Machine-learning estimates, not calculations

With estimated r2SCAN+rVV10, we obtain for Fm$\bar{3}$m yttrium dihydride (111) on top of Pnnm ruthenium diantimonide (110) (remark: this method failed a lab check: work of separation) a work of separation of 1.42 J/m².
Calculations on osmium(0001) on Hf-ended hafnium diboride (0001) (aluminium diboride type) with estimated r2SCAN+rVV10 (remark: this method has passed no lab check, and failed one on pairs that react) yield a work of separation of 5.87 J/m².
With estimated r2SCAN+rVV10, we obtain for Fm$\bar{3}$m iridium(111) on top of P4/mmm BaNb$_{7}$O$_{9}$(001) a work of separation of 2.04 J/m².
With estimated r2SCAN+rVV10, we obtain for Im-3m Na(110) on P4/mbm Mo3B2(100) a work of separation of 1.54 J/m².
Calculations on Cmcm zirconium monosilicide (001) on top of Pnma diniobium carbide (100) with estimated r2SCAN+rVV10 yield a work of separation of 3.95 J/m².
Calculations on P6$_{3}$/mmc cobalt(10$\bar{1}$0) on top of P6/mmm yttrium disilicide (11$\bar{2}$0) with estimated r2SCAN+rVV10 yield a work of separation of 3.19 J/m².
With estimated r2SCAN+rVV10, we obtain for P63/mcm Zr5Al3C(10-10) on P63/mmc MnSb(10-10) a work of separation of 2.33 J/m².
With estimated r2SCAN+rVV10, we obtain for Fm$\bar{3}$m barium fluoride (111) on top of P6$_{3}$/mmc SrCuAs(10$\bar{1}$2) a work of separation of 0.63 J/m².
Calculations on Fd$\bar{3}$m LuIr$_{2}$(100) on top of Fm$\bar{3}$m copper(111) with estimated r2SCAN+rVV10 yield a work of separation of 3.64 J/m².
Calculations on I4/mmm Ba$_{2}$ZnN$_{2}$(110) on top of I$\bar{4}$2d copper gallium diselenide (101) with estimated r2SCAN+rVV10 yield a work of separation of 1.21 J/m².
With estimated r2SCAN+rVV10, we obtain for P6$_{3}$/mmc Ru$_{2}$B$_{3}$(10$\bar{1}$1) on top of P6/mmm titanium diboride (10$\bar{1}$1) a work of separation of 4.7 J/m².
With estimated r2SCAN+rVV10, we obtain for Fm$\bar{3}$m iridium(100) on top of I4/mcm Ta$_{5}$Ge$_{3}$(110) a work of separation of 6.02 J/m².
With estimated r2SCAN+rVV10, we obtain for C2/c strontium germanate (11$\bar{1}$) on top of R$\bar{3}$m strontium orthovanadate (01$\bar{1}$2) a work of separation of 0.91 J/m².
With estimated r2SCAN+rVV10, we obtain for P42/mnm CoGa3(001) on P4/mmm BaNb4O6(001) a work of separation of 1.65 J/m².
Calculations on Pm$\bar{3}$n trivanadium silicide (100) on top of P4/mcc tantalum tetratelluride (100) with estimated r2SCAN+rVV10 yield a work of separation of 2.45 J/m².
Calculations on Fm-3m NaF(100) on P-43m Cu3TaSe4(110) with estimated r2SCAN+rVV10 yield a work of separation of 0.37 J/m².